Calculated results with some random noise added

With approximate HSE06, we obtain for a complex of an yttrium atom occupying a hafnium site and a vacant oxygen site in polar orthorhombic HfO2 a stabilization energy of the pair in Y_Hf(-1) + v_O(-2) → Y_Hf–v_O(-3) of -0.25 eV.